Machine-learning estimates, not calculations

[ML-estimated DFT-HSE06] hexagonal gallium mononitride, substitutional C impurity at the Ga site complexed with vanadium in an interstitial position (remark: shallow levels aren't counted): E(0/+) - E_VBM = 2.92 eV
[estimated DFT-HSE06] ZrSiO4 (I41/amd), Na on Zr's site next to interstitial F (remark: shallow levels aren't counted): E(4−/3−) - E_VBM = 2.99 eV
[ML-estimated DFT-r2SCAN] Si3N4 (P63/m), Se migration by the interstitial mechanism, β-phase, charge +2: migration barrier = 0.24 eV
[estimated DFT-HSE06] HfO2 (Pca21), Si on Hf's site next to interstitial Be: binding energy of the complex (energy released on pairing) for neutral pair from neutral constituents = 1.7 eV